Machine-learning estimates, not calculations

| formula | method | remark | work of separation [J/m²] |
|---|---|---|---|
| Al<sub>3</sub>Sc(111)/Nb<sub>2</sub>O<sub>5</sub>(100) (B-type pentoxide structure) interface | ML-estimated r²SCAN+rVV10 | this method failed a lab check: a work of adhesion's change between two substrates | 1.51 |
| trigonal Ho<sub>2</sub>O<sub>2</sub>Se(0001) on top of cubic ThO<sub>2</sub>(111) | ML-estimated r²SCAN+rVV10 | - | 2.39 |